Predictions of a model fitted to DFT:

We ran ML-DFT-r2SCAN on a Cr4GaC2(10-13) slab (P63/mmc, no. 194) and found that its work function φ is 4.31 eV.
We ran ML-DFT-r2SCAN on a Ca8Ga2SiSn2O15(001) slab (Ccce, no. 68) and found that its surface energy σ is 0.81 J/m2.
When SnO2 (100) (P42/mnm) deposited on IrF3 (10-11) (R-3c) is calculated with ML-r²SCAN+rVV10 with HSE06 band edges, the valence-band offset (SnO2 minus IrF3) is -1.90 eV.
When C12H21TaO (P21, no. 4) is calculated with ML-r²SCAN+rVV10, the conduction-band effective mass is 10.9 mₑ.
When K2NiF4-type Sr2TiO4 (001) with a K (110) overlayer is calculated with ML-r²SCAN+rVV10 with HSE06 band edges, the n-SBH is 0.20 eV.
When a LiTi5O4(0001) slab (P63/mmc, no. 194) is calculated with ML-DFT-r2SCAN, the work function φ is 1.85 eV.
When HgBe3S4 (Pmn21, no. 31) is calculated with ML-r²SCAN+rVV10, the bulk elastic modulus is 88 GPa.
We ran ML-DFT-r2SCAN on the LaIr5/c-BN (110) interface and found that its specific interfacial energy is 3.12 J/m2.